Estimated by a model fitted to DFT

| Compound | Symmetry | System | Functional | Remark | Result |
|---|---|---|---|---|---|
| 4H-silicon carbide | - | (Pd_{C}–Pt_{C}) defect complex | ML-estimated HSE06 | - | E_bind (Pd_{C}^× + Pt_{C}^× ⇌ (Pd_{C}-Pt_{C})^×, > 0 is attractive) 1.24 eV |
| α-gallium(III) nitride | - | (Mn_{Ga}–Zr_{Ga}) defect complex | ML-predicted HSE06 | shallow levels aren't counted | (2+/1+) thermodynamic transition level above the valence band edge 0.41 eV |
| 2H-aluminum nitride | - | (Mn_{Al}–W_{Al}) defect complex | ML-predicted HSE06 | shallow levels aren't counted | (1−/2−) thermodynamic transition level below the conduction band edge 0.27 eV |
| HfO2 | Pca21 | La on Hf's site next to interstitial Li | ML-estimated HSE06 | - | E_bind (La_{Hf}′ + Li_{i}′′ ⇌ (La_{Hf}-Li_{i})′′′, > 0 is attractive) 0.35 eV |
| monoclinic ZrO2 | P21/c | Ga on Zr's site next to Te on O's site | surrogate HSE06 | shallow levels aren't counted | (7+/5+) thermodynamic transition level above the valence band edge 0.33 eV |
| CdTe | F-43m | Hf migration by the interstitial mechanism, zinc-blende, charge 0 | ML-predicted HSE06 | - | migration barrier 1.14 eV |
| ceria (CeO2) | Fm-3m | vacancy of Ce next to a vacancy of O | ML-estimated HSE06 | shallow levels aren't counted | (2+/1+) thermodynamic transition level above the valence band edge 0.91 eV |
| diamond-cubic carbon | Fd$\bar{3}$m | C-vacancy-assisted migration of C-site Mn, +1 charge state | ML-estimated HSE06 | - | migration barrier 8.15 eV |
| Ge1 Si1 | F-43m, no. 216 | Au_{i} migration, ordered zinc-blende, neutral charge state | ML-predicted r2SCAN | - | migration barrier 0.48 eV |
| α-Al2O3 | R-3c | Ge on Al's site next to interstitial vanadium (V, which isn't a vacancy) | surrogate HSE06 | shallow levels aren't counted | (1+/0) thermodynamic transition level above the valence band edge 4.85 eV |
| hafnium orthosilicate | I41/amd, no. 141 | (Ga_{Hf}–Ti_{Hf}) defect complex | ML-predicted HSE06 | - | E_bind (neutral pair from neutral constituents, > 0 is attractive) 0.14 eV |
| tungsten disulphide | P63/mmc, no. 194 | Hf_{i} migration, bulk 2H, neutral charge state | estimated r2SCAN | - | migration barrier 1.55 eV |
| rutile germania | - | (B_{Ge}–Te_{O}) defect complex | surrogate HSE06 | shallow levels aren't counted | (1+/0) thermodynamic transition level above the valence band edge 1.8 eV |
| zinc-blende GaP | F-43m | Se on P's site next to a vacancy of Ga | ML-estimated HSE06 | - | E_bind (Se_{P}^• + V_{Ga}^× ⇌ (Se_{P}-V_{Ga})^•, > 0 is attractive) 0.58 eV |
| rhombohedral LAO | R-3c, no. 167 | (Se_{O}–V_{O}) defect complex | ML-estimated HSE06 | shallow levels aren't counted | (6+/4+) thermodynamic transition level above the valence band edge 0.3 eV |
| HZO | Pc, no. 7 | Se_{i} migration, ordered ferroelectric, neutral charge state | estimated r2SCAN | - | migration barrier 0.95 eV |
| cubic gallium(III) arsenide | - | (Zr_{Ga}–K_{i}) defect complex | ML-HSE06 | - | E_bind (neutral pair from neutral constituents, > 0 is attractive) -0.03 eV |
| zinc-blende indium(III) phosphide | - | (Ca_{In}–Zr_{In}) defect complex | surrogate HSE06 | - | E_bind (neutral pair from neutral constituents, > 0 is attractive) 1.67 eV |
| alpha-quartz silicon dioxide | - | (Cu_{Si}–N_{O}) defect complex | ML-estimated HSE06 | - | E_bind (Cu_{Si}′′′ + N_{O}′ ⇌ (Cu_{Si}-N_{O})′′′′, > 0 is attractive) -2.27 eV |
| diamond cubic silicon | Fd-3m, no. 227 | (Cr_{i}–Cr_{i}) defect complex | ML-estimated HSE06 | shallow levels aren't counted | (2+/1+) thermodynamic transition level above the valence band edge 0.51 eV |
| diamond-cubic germanium | - | (Al_{Ge}–F_{Ge}) defect complex | surrogate HSE06 | shallow levels aren't counted | (1+/0) thermodynamic transition level above the valence band edge 0.32 eV |
| hexagonal La2O3 | P-3m1 | B on La's site next to interstitial Li | estimated HSE06 | shallow levels aren't counted | (3+/2+) thermodynamic transition level above the valence band edge 0.34 eV |
| rutile (titania) | - | (Si_{Ti}–V_{Ti}) defect complex | ML-estimated HSE06 | - | E_bind (neutral pair from neutral constituents, > 0 is attractive) 0.31 eV |
| rock-salt magnesia | - | (Na_{Mg}–S_{O}) defect complex | ML-HSE06 | shallow levels aren't counted | (3+/1+) thermodynamic transition level above the valence band edge 0.68 eV |